Estimates for ideal, clean interfaces

compound & method & remark & result \\
\hline
Pm-3m K3AuO(110) on Pm-3m Sr3BiN(110) & ML-r2SCAN+rVV10 & - & work per unit area to separate the interface into two free surfaces 1.41 J/m^2 \\
tetragonal Nb5Ge3(110)/orthorhombic GdAlO3(001) & ML-r2SCAN+rVV10 & this method failed a lab check: work of separation & work per unit area to separate the interface into two free surfaces 1.81 J/m^2 \\
cubic PdSb2(110)/cubic NiSi2(110) & ML-r2SCAN+rVV10 & - & work per unit area to separate the interface into two free surfaces 1.9 J/m^2 \\
P6/mmm NbB2(10-11) on P6/mmm YGa2(10-11) & ML-r2SCAN+rVV10 & - & work per unit area to separate the interface into two free surfaces 2.16 J/m^2 \\
cubic CoGa(110)/hexagonal CaIn2P2(10-10) & ML-r2SCAN+rVV10 & this method failed a lab check: work of separation & work per unit area to separate the interface into two free surfaces 1 J/m^2 \\
P6/mmm MgB2(10-10) on Pm-3m NdB6(111) & ML-r2SCAN+rVV10 & - & work per unit area to separate the interface into two free surfaces 2.62 J/m^2 \\
P-6m2 NbN(10-10) on Pnma Ni2Si(101) & ML-r2SCAN+rVV10 & - & work per unit area to separate the interface into two free surfaces 2.25 J/m^2 \\
orthorhombic Hf3AlN(021)/orthorhombic ScGe(111) & ML-r2SCAN+rVV10 & - & work per unit area to separate the interface into two free surfaces 2.7 J/m^2 \\
V(110) on top of Sb2O3(100) & ML-r2SCAN+rVV10 & this method failed a lab check: a work of adhesion's change between two substrates & reversible work per unit area to separate the interface into two free surfaces 1.06 J/m^2 \\
cubic TiN(100)/orthorhombic NiB(010) & ML-r2SCAN+rVV10 & - & work per unit area to separate the interface into two free surfaces 2.86 J/m^2 \\
hexagonal Dy(0001)/tetragonal HfSiO4(101) & ML-r2SCAN+rVV10 & this method failed a lab check: work of separation & work per unit area to separate the interface into two free surfaces 2.12 J/m^2 \\
cubic LaCd(100)/tetragonal FePt(101) & ML-r2SCAN+rVV10 & - & work per unit area to separate the interface into two free surfaces 3.3 J/m^2 \\
hexagonal BN(0001)/rhombohedral SmSI(0001) & ML-r2SCAN+rVV10 & - & work per unit area to separate the interface into two free surfaces 0.22 J/m^2 \\
P4/mmm MnPt(001) on P6422 TaSi2(0001) & ML-r2SCAN+rVV10 & - & work per unit area to separate the interface into two free surfaces 4 J/m^2 \\
hexagonal Nb2GaC(0001)/cubic V3Ge(110) & ML-r2SCAN+rVV10 & - & work per unit area to separate the interface into two free surfaces 4.62 J/m^2 \\
P63/mmc Hf(10-10) on Fm-3m CeO2(111) & ML-r2SCAN+rVV10 & this method failed a lab check: work of separation & work per unit area to separate the interface into two free surfaces 2.9 J/m^2 \\
cubic PbTe(111)/trigonal Mg3Sb2(0001) & ML-r2SCAN+rVV10 & - & work per unit area to separate the interface into two free surfaces 0.89 J/m^2 \\
cubic HgPo(110)/hexagonal Nb3Se4(10-10) & ML-r2SCAN+rVV10 & - & work per unit area to separate the interface into two free surfaces 1.09 J/m^2 \\
cubic Ir(111)/orthorhombic Nb2B3(010) & ML-r2SCAN+rVV10 & - & work per unit area to separate the interface into two free surfaces 5.42 J/m^2 \\
cubic TbZn(100)/cubic LuIr2(110) & ML-r2SCAN+rVV10 & - & work per unit area to separate the interface into two free surfaces 4.31 J/m^2 \\
P4/mmm NbIr(110) on Pnma Ni3B(011) & ML-r2SCAN+rVV10 & - & work per unit area to separate the interface into two free surfaces 4.84 J/m^2 \\
Pnnm CrB4(001) on Fd-3m YPt2(111) & ML-r2SCAN+rVV10 & - & work per unit area to separate the interface into two free surfaces 3.95 J/m^2 \\
Cr(110) on top of Y2SiO5(−111) & ML-r2SCAN+rVV10 & this method failed a lab check: a work of adhesion's change between two substrates & reversible work per unit area to separate the interface into two free surfaces 1.64 J/m^2 \\
cubic ScAs(100)/cubic TbMg(110) & ML-r2SCAN+rVV10 & - & work per unit area to separate the interface into two free surfaces 1.58 J/m^2 \\
Sr(111) on top of N-terminated MoN(11−20) & ML-r2SCAN+rVV10 & this method has passed no lab check, and failed one on pairs that react & reversible work per unit area to separate the interface into two free surfaces 2.3 J/m^2 \\
Al(001) on top of TiSi-terminated Ti5Si3(10−11) & ML-r2SCAN+rVV10 & this method has passed no lab check, and failed one on pairs that react & reversible work per unit area to separate the interface into two free surfaces 2.77 J/m^2 \\
Ti(0001) on top of Hf-terminated HfB2(0001) & ML-r2SCAN+rVV10 & this method has passed no lab check, and failed one on pairs that react & reversible work per unit area to separate the interface into two free surfaces 4.48 J/m^2 \\
hexagonal KSnAs(10-10)/tetragonal AgLaOS(001) & ML-r2SCAN+rVV10 & - & work per unit area to separate the interface into two free surfaces 1.19 J/m^2 \\
tetragonal LaSF(001)/tetragonal Cu2ZnSiTe4(001) & ML-r2SCAN+rVV10 & - & work per unit area to separate the interface into two free surfaces 0.9 J/m^2 \\
tetragonal CdZnTe2(100) [zincblende (110)]/tetragonal Ba2ZnN2(110) & ML-r2SCAN+rVV10 & - & work per unit area to separate the interface into two free surfaces 0.72 J/m^2 \\
cubic LuRh2(110)/cubic Ir3Ge7(110) & ML-r2SCAN+rVV10 & - & work per unit area to separate the interface into two free surfaces 3.68 J/m^2 \\
hexagonal Ti2GaN(0001)/orthorhombic CaSnO3(100) & ML-r2SCAN+rVV10 & this method failed a lab check: work of separation & work per unit area to separate the interface into two free surfaces 4.48 J/m^2 \\